Estimates for ideal, clean interfaces

Formula, Theory, Remark, Work of separation [J/m²]
MgBr2 (0001) (P-3m1) with a BiCuS2 (001) (Pnma) overlayer, estimated r²SCAN+rVV10, -, 0.2
Er (0001) (P6_3/mmc) with a ScPt (111) (Pm-3m) overlayer, estimated r²SCAN+rVV10, -, 3.3
BAs (110) (F-43m) with a Co (110) (Fm-3m) overlayer, estimated r²SCAN+rVV10, this method failed a lab check: work of separation, 3.3
W2C (010) (Pbcn) with a Cu3Sn (100) (Pmmn) overlayer, estimated r²SCAN+rVV10, -, 3.4
Ba2MgWO6 (111) (Fm-3m) with a SrHg (111) (Pm-3m) overlayer, estimated r²SCAN+rVV10, this method failed a lab check: work of separation, 1.8
NaBr (100) (Fm-3m) with a Pt2Si (101) (I4/mmm) overlayer, estimated r²SCAN+rVV10, this method failed a lab check: work of separation, 0.5
P6/mmm NbB2(0001) on Fm-3m PrH2(111), estimated r²SCAN+rVV10, -, 2.9
LaH2 (111) (Fm-3m) with an YB2 (10-11) (P6/mmm) overlayer, estimated r²SCAN+rVV10, -, 1.6
Bi4Te3 (01-15) (R-3m) with a Co (111) (Fm-3m) overlayer, estimated r²SCAN+rVV10, this method failed a lab check: work of separation, 1.8
InNbO4 (11-1) (P2/c) with a MoO2 (001) (P4_2/mnm) overlayer, estimated r²SCAN+rVV10, this method failed a lab check: work of separation, 1.7
VRh3 (111) (Pm-3m) with a CrB (021) (Cmcm) overlayer, estimated r²SCAN+rVV10, -, 5.6
HfW2 (100) (Fd-3m) with a W (110) (Im-3m) overlayer, estimated r²SCAN+rVV10, -, 5.7